Machine-learning estimates, not calculations

A nearest-neighbor Ta_{In}–B_{In} pair in CuAu-I ordered GaInAs₂ (space group #115) (ordered alloy phase) was studied in ML-estimated HSE, where its association energy (B_{In}× + Ta_{In}•• → (B_{In}-Ta_{In})••, positive if bound) equals -0.04 eV. Within estimated HSE, Fe on Ga's site next to Lu on Ga's site in beta-Ga2O3 (space group C2/m) is found to have an association energy (Fe_{Ga}× + Lu_{Ga}× → (Fe_{Ga}-Lu_{Ga})×, positive if bound) of 0.05 eV. Agᵢ migration in zircon-type HfSiO₄ (space group #141) (-1 charge state) was studied in estimated HSE, where its migration barrier equals 0.28 eV. In on Mg's site next to Sr on Mg's site in MgO (space group Fm-3m) was studied in ML-predicted HSE (remark: shallow levels aren't counted), where its acceptor ionization energy (-1/0) equals 6.43 eV. Fe on B's site next to Si on B's site in BN (space group F-43m) was studied in ML-predicted HSE, where its association energy (Fe_{B}′ + Si_{B}′ → (Fe_{B}-Si_{B})′′, positive if bound) equals 1.02 eV. A vacancy of Ce next to interstitial Mn in ceria (CeO2) (space group Fm-3m) was studied in surrogate HSE (remark: shallow levels aren't counted), where its E(+2/+3) - E_VBM equals 0.92 eV. Within ML-HSE, a nearest-neighbor Nᵢ–Mn_{Zn} pair in cubic ZnTe is found to have an association energy (Fermi energy at the valence band edge, positive if bound) of 0.42 eV. Within ML-estimated HSE, a nearest-neighbor Nᵢ–Y_{Si} pair in beta-Si₃N₄ (remark: shallow levels aren't counted) is found to have an E(+1/+2) - E_VBM of 0.48 eV. Within ML-predicted r²SCAN, Coᵢ migration in rhombohedral AlLaO₃ (space group #167) (+2 charge state) is found to have a migration barrier of 2.37 eV. Within ML-predicted HSE, a nearest-neighbor Mnᵢ–La_{Si} pair in zinc-blende SiGe (ordered alloy phase) is found to have an association energy (neutral defects, positive if bound) of 1.14 eV. A nearest-neighbor La_{Al}–K_{Al} pair in θ-Al₂O₃ was studied in ML-estimated HSE, where its association energy (K_{Al}′′ + La_{Al}× → (K_{Al}-La_{Al})′′, positive if bound) equals 0.33 eV. Diffusion of the Cr_{Nb}-v_{Nb} complex in bcc Nb (space group #229) was studied in ML-predicted r²SCAN, where its migration barrier equals 1.05 eV. Within ML-estimated HSE, Br replacing As neighboring Li in an interstitial position in ZB gallium arsenide is found to have an association energy (Br_{As}× + Liᵢ• → (Br_{As}-Liᵢ)•, positive if bound) of 0.19 eV. Gaᵢ migration in zinc-blende AlAs (space group #216) (+1 charge state) was studied in ML-HSE, where its migration barrier equals 1.18 eV. Cu on Si's site next to O on N's site in Si2N2O (space group Cmc21) was studied in ML-estimated HSE, where its association energy (Cu_{Si}′ + O_{N}• → (Cu_{Si}-O_{N})×, positive if bound) equals 2.15 eV. A nearest-neighbor Cuᵢ–Ga_{Sn} pair in rutile SnO₂ (space group #136) was studied in surrogate HSE, where its association energy (Ga_{Sn}× + Cuᵢ•• → (Ga_{Sn}-Cuᵢ)••, positive if bound) equals 1.4 eV. Within surrogate HSE, a nearest-neighbor F_{O}–As_{O} pair in monoclinic HfO₂ (remark: shallow levels aren't counted) is found to have an E(+6/+8) - E_VBM of 0.65 eV. Within estimated HSE, Ptᵢ migration in zinc-blende BAs (space group #216) (+2 charge state) is found to have a migration barrier of 1.75 eV. Within estimated HSE, a nearest-neighbor La_{Ti}–As_{O} pair in anatase (TiO₂) (remark: shallow levels aren't counted) is found to have an E_CBM - E(+2/+4) of 1.26 eV. Within surrogate HSE, Y on C's site next to a vacancy of C in 4H-SiC (space group P63mc) is found to have an association energy (Y_{C}′ + v_{C}′ → (Y_{C}-v_{C})′′, positive if bound) of 2.5 eV. Within ML-HSE, Sn on La's site next to Sr on La's site in hexagonal La2O3 (space group P-3m1) (remark: shallow levels aren't counted) is found to have an E(-2/0) - E_VBM of 3.72 eV. La on Ga's site next to a vacancy of Ga in wurtzite GaN (space group P63mc) was studied in surrogate HSE, where its association energy (La_{Ga}× + v_{Ga}• → (La_{Ga}-v_{Ga})•, positive if bound) equals 1.52 eV. A nearest-neighbor Nᵢ–Cu_{Zr} pair in m-ZrO₂ was studied in estimated HSE (remark: shallow levels aren't counted), where its E(-4/-3) - E_VBM equals 3.68 eV. Within surrogate HSE, diffusion of the Re_{In}-v_{In} complex in bixbyite In₂O₃ (space group #206) (-1 charge state) is found to have a migration barrier of 3.25 eV.